# Machine-learning estimates for possibly hypothetical materials (not first-principles results)

1. Zr2Ti3Mn3SbIr3 (110) surface (P4mm): an ML model of the study of adsorption in HSE06 (starting from r2SCAN's structures) adsorption energy of H by HSE06 -1.08 eV
2. BeO (10-10)/Sb2Te3 (0001): ML-r2SCAN+rVV10 with HSE06 band edges valence offset (film less substrate) -3.67 eV
3. Ba2Sc3Ge2O2 (I4/mmm): ML-r2SCAN formation energy -1.89 eV/atom
4. amorphous Ga84Al16 oxynitride with 54% N: ML-r2SCAN+rVV10 (remark: a learned potential made the glass) formation energy -1.35 eV/atom